Formula, Space group, Case, Functional, Remark, Result
(1 0 1)-oriented MgSnAsSb surface, Cc, -, ML-r2SCAN, -, surface formation energy 0.57 J/m²
MnSnO4, Cmmm, -, ML-r2SCAN+U, -, predicted bandgap 1.04 eV
K3AuSe2, R-3c, (02-21) surface, ML-r2SCAN+rVV10, -, surface formation energy 0.36 J/m²
NiSi3P4, Cm, "Vac_Ni migration, ion charge: 2, path: the easiest", ML-r2SCAN on a learned potential's paths, -, migration energy ΔEm 1.98 eV
amorphous 46.8SiO2–36.3ZnO–17In2O3 (mol%), -, -, ML-r2SCAN+rVV10, a learned potential made the glass, Young's modulus 85 GPa
interface between Na(110) and MgTiO3(10−14), -, -, ML-r2SCAN+rVV10 with HSE06 band edges, -, φBn 0.51 eV
ordered GaSb0.75As0.25, I-42m, Si replacing Ga, ML-r2SCAN+rVV10 with HSE06 band edges, further charges may be stable, (0/1+) defect level above the top of the valence band 0.87 eV
KV2O5, P2_1/m, -, ML-r2SCAN, -, effective mass (holes) 12.8 m_e
Gd2Si2Au4O13, P42/mnm, "(210) surface, from the bulk band edges", ML-r2SCAN, -, ionisation energy 6.80 eV
CrRh3O6, P1, -, ML-r2SCAN+U, -, effective mass (holes) 4.3 m_e
Ba0.5Sr0.5HfO3/BaSnO3 heterojunction on BaSnO3(001), -, -, an ML model of a dielectric-dependent hybrid + SOC, this method failed a lab check, CBO (BaSnO3 relative to Ba0.5Sr0.5HfO3) -3.05 eV
HgSe2, P-3m1, -, ML-r2SCAN+rVV10, without LO-TO splitting, highest Γ-point phonon frequency 208 1/cm
amorphous Fe71Zn22Si7, -, -, ML-r2SCAN, a learned potential made the glass; the modulus is about 15% above a fully relaxed glass's, Young's modulus 128 GPa
tetragonal LaSF(001) contacted by cubic Pt(100), -, -, ML-r2SCAN+rVV10 with HSE06 band edges, this method failed a lab check, φBn 0.03 eV
cubic BaMoO3(100) on an orthorhombic Y4C5(100) substrate, -, -, ML-r2SCAN+rVV10, this method failed a lab check, W_sep 1.97 J/m²
RhPb contact to Si(111), -, -, ML-r2SCAN, -, specific interface energy γi -0.71 J/m²